Estimated by a model fitted to DFT

Compound	Method	Ideal work of separation [J/m2]
wurtzite-stannite Cu₂MgSiSe₄(110)/orthorhombic InPO₄(010) interface	ML-predicted r2SCAN+rVV10	0.61
fcc Co(100)/orthorhombic Pd₂B(101) interface	ML-predicted r2SCAN+rVV10	3.8
rutile RuO₂(100)/cubic VH₂(111) interface	ML-predicted r2SCAN+rVV10	3.02
hexagonal CaTa₄O₁₁(112̄0)/hexagonal K₃Bi(101̄0) interface	ML-predicted r2SCAN+rVV10	1.25